- CaSnF₆ (R3̄, rhombohedral), (011̄2) surface, from the bulk band edges: ML-DFT-r2SCAN E_vac − E_VBM 10.59 eV
- GaTi₂ScSb₂O₁₂ (Cm, monoclinic), (110) surface, from the bulk band edges: ML-DFT-r2SCAN E_vac − E_VBM 7.83 eV
- Mo₄Sr₅Ba₇N₁₆ (P2₁, monoclinic), (100) surface, from the bulk band edges: ML-DFT-HSE06 E_vac − E_VBM 3.16 eV
- MgCd3Se4 (Amm2), (010) surface, from the bulk band edges: ML-r2SCAN+rVV10 E_vac − E_VBM 6.20 eV
- Na₂SeO₄·H₂O (P2₁, monoclinic), (001) surface, from the bulk band edges: ML-DFT-HSE06 E_vac − E_VBM 8.14 eV
- VCaO₂ (R3̄m, rhombohedral), (101̄4) surface, from the bulk band edges: ML-r2SCAN+U E_vac − E_VBM 2.00 eV
- AsS2 (P21), (100) surface, from the bulk band edges: ML-DFT-HSE06 E_vac − E_VBM 5.97 eV
- Cu₃CaO₄ (Pm3̄n, cubic), (100) surface, from the bulk band edges: ML-DFT-HSE06 E_vac − E_VBM 3.58 eV